ML-r²SCAN+D4 gives BeSiAsP [Pmm2] an E_f of -0.35 eV/atom.
ML-DFT-r2SCAN gives CoLaGe [P2_13] a room-temperature resistivity of 104 μΩ cm.